Approximate values from a learned model for materials that may not exist (not simulated directly).

ML-r²SCAN+rVV10 run on TiAl(101)/Si-terminated La2SiO5(010) (X1 oxyorthosilicate structure) interface (remark: this method failed a lab check) finished: work of separation = 1.25 J/m²
ML-r²SCAN+rVV10 run on Al(111) on Mg2SiO4(100) (olivine structure) (remark: this method failed a lab check) finished: work of separation = 0.86 J/m²
ML-r²SCAN+rVV10 run on Al(111)/Ta3N5(011) (pseudobrookite structure) interface (remark: this method failed a lab check) finished: work of separation = 1.40 J/m²
ML-r²SCAN+rVV10 run on Pt(001) on MoO2(100) (tugarinovite structure) (remark: this method failed a lab check) finished: work of separation = 1.90 J/m²
ML-r²SCAN+rVV10 run on Sr(111)/LiTaO3(11−20) (lithium niobate structure) interface (remark: this method failed a lab check) finished: work of separation = 1.44 J/m²
ML-r²SCAN+rVV10 run on Co(0001)/NbN(110) (rock salt structure) interface (remark: this method failed a lab check) finished: work of separation = 3.60 J/m²
ML-r²SCAN+rVV10 run on Pt(001)/LaB6(111) (calcium hexaboride structure) interface (remark: this method failed a lab check) finished: work of separation = 3.49 J/m²
ML-r²SCAN+rVV10 run on V(110) on NbN(110) (rock salt structure) (remark: this method failed a lab check) finished: work of separation = 4.79 J/m²
ML-r²SCAN+rVV10 run on Rh(111)/Sr-terminated SrMoO3(001) (cubic perovskite structure) interface (remark: this method failed a lab check) finished: work of separation = 1.61 J/m²
ML-r²SCAN+rVV10 run on AgMg(110)/V2C(110) (ζ-Fe2N structure) interface (remark: this method failed a lab check) finished: work of separation = 2.63 J/m²
ML-r²SCAN+rVV10 run on TiN(001)/MoO3(100) (molybdite structure) interface (remark: this method failed a lab check) finished: work of separation = 1.51 J/m²
ML-r²SCAN+rVV10 run on Rh(001)/TaSi2(11−21) (C40 structure) interface (remark: this method failed a lab check) finished: work of separation = 5.34 J/m²
ML-r²SCAN+rVV10 run on Bi(0001)/Ti-terminated CaTiO3(010) (orthorhombic perovskite structure) interface (remark: this method failed a lab check) finished: work of separation = 0.42 J/m²
ML-r²SCAN+rVV10 run on Ta(110)/TaC(110) (rock salt structure) interface (remark: this method failed a lab check) finished: work of separation = 5.34 J/m²
ML-r²SCAN+rVV10 run on La(111)/ZrO2-terminated BaZrO3(001) (cubic perovskite structure) interface (remark: this method failed a lab check) finished: work of separation = 1.54 J/m²
ML-r²SCAN+rVV10 run on Pt3Sn(111) on Ta2C(01−12) (anti-CdI2 structure) (remark: this method failed a lab check) finished: work of separation = 4.07 J/m²
ML-r²SCAN+rVV10 run on Zr(0001)/BaO(001) (rock salt structure) interface (remark: this method failed a lab check) finished: work of separation = 1.41 J/m²
ML-r²SCAN+rVV10 run on Ca(111) on LiGaO2(010) (β-NaFeO2 structure) (remark: this method failed a lab check) finished: work of separation = 2.03 J/m²
ML-r²SCAN+rVV10 run on Ce(111)/HfSi(210) (FeB structure) interface (remark: this method failed a lab check) finished: work of separation = 2.77 J/m²
ML-r²SCAN+rVV10 run on Pd(111)/B-terminated ZrB2(0001) (aluminium diboride structure) interface (remark: this method failed a lab check) finished: work of separation = 4.74 J/m²
ML-r²SCAN+rVV10 run on Cd(0001)/NaF(001) (rock salt structure) interface (remark: this method failed a lab check) finished: work of separation = 0.30 J/m²
ML-r²SCAN+rVV10 run on Pd(111) on TiSi2(010) (C54 structure) (remark: this method failed a lab check) finished: work of separation = 4.34 J/m²
ML-r²SCAN+rVV10 run on Re(0001) on La2SiO5(−101) (X1 oxyorthosilicate structure) (remark: this method failed a lab check) finished: work of separation = 1.26 J/m²
ML-r²SCAN+rVV10 run on AgMg(110)/TiN(110) (rock salt structure) interface (remark: this method failed a lab check) finished: work of separation = 2.26 J/m²